These calculated values have been blurred a little, so none is exact

1. monoclinic HfO2, zirconium–silicon complex (Zr_Hf–Si_Hf): approximate HSE06 (remark: some electrons of Si_Hf–Zr_Hf(-2) may be the host's own; some electrons of Si_Hf(-2) may be the host's own) binding energy (positive if they attract) (Fermi level at the conduction band's bottom) 0.1 eV
2. 4H-SiC, vacancy–sulfur complex (V_Si–S_C): approximate HSE06 (remark: S_C–v_Si can rearrange into a lower defect; v_Si can rearrange into a lower defect) binding energy (positive if they attract) (S_C(+1) + v_Si(-3) → S_C–v_Si(-2)) 5.53 eV
3. AlN, germanium–beryllium complex (Ge_Al–Be_Al): approximate HSE06 binding energy (positive if they attract) (Be_Al(-1) + Ge_Al(-1) → Be_Al–Ge_Al(-2)) -0.15 eV
4. α-quartz SiO2 (P3221), Hf on Si's site next to a vacancy of O: approximate HSE06 binding energy (positive if they attract) (Hf_Si(0) + v_O(0) → Hf_Si–v_O(0)) -0.05 eV